Machine-learning estimates, not calculations

| crystal | method | ideal work of separation (W_sep) [J/m²] |
|---|---|---|
| SrNb₄O₆(001)/Cu₃Al(021) interface | estimated r2SCAN+rVV10 | 1.64 |